Estimates from a network trained on simulations for possibly hypothetical materials (not calculations):

TiTe7Pd8Rh (P-1, no. 2); ML-r²SCAN+rVV10; heat of formation: -0.40 eV atom⁻¹
TeMo2O7 (Pmm2, no. 25); ML-r²SCAN+rVV10; heat of formation: -1.78 eV atom⁻¹
BaSr6 (P-1); ML-r2SCAN; heat of formation: 0.03 eV atom⁻¹
YZr2Ti14Ag7Ru8 (P4/nmm); ML-r2SCAN; heat of formation: -0.45 eV atom⁻¹
WPt10Au4 (C2/m); ML-r2SCAN; heat of formation: -0.07 eV atom⁻¹
ZnCa6O7 (R3, no. 146); ML-HSE06; heat of formation: -2.72 eV atom⁻¹
NiCoBiO4 (Imma, no. 74); ML-r²SCAN+U; heat of formation: -1.16 eV atom⁻¹
CsNdHgSe3 (Cmcm); ML-r²SCAN+rVV10; heat of formation: -1.47 eV atom⁻¹
Hf3Pd2In3 (P-62m); ML-r2SCAN; heat of formation: -0.49 eV atom⁻¹
CaZn2SbN (P4/mmm, no. 123); ML-r2SCAN; heat of formation: -0.46 eV atom⁻¹
Ni6IrCu (P4/mmm, no. 123); ML-r2SCAN; heat of formation: 0.03 eV atom⁻¹
Nb4AlMo (P-3m1, no. 164); ML-r2SCAN; heat of formation: -0.13 eV atom⁻¹